Rough figures, taken from calculations and perturbed at random

At the approximate HSE level, Zn migration by the vacancy mechanism in La2O3 (P-3m1) (hexagonal, on La's site, paired with a vacancy of La, charge -4) (remark: The guest and the vacancy have formal charges of one sign, so they may repel, and be kept together only by the definition) shows an energy barrier for migration within the (0 0 1) plane of 1.19 eV. At the approximate r²SCAN level, migration of the platinum interstitial in bixbyite Y2O3 (Ia-3, cubic) (net charge 0) shows an energy barrier for three-dimensional migration of 1.44 eV. According to approximate HSE, H migration by the interstitial mechanism in GaN (P63mc) (wurtzite, charge +1) has an energy barrier for migration within the (0 0 1) plane of 1.04 eV. At the approximate HSE level, V_As-mediated Se_As diffusion in zinc-blende AlAs (F-43m, cubic) (doubly positive) (remark: The guest and the vacancy have formal charges of one sign, so they may repel, and be kept together only by the definition) shows an energy barrier for three-dimensional migration of 2.26 eV.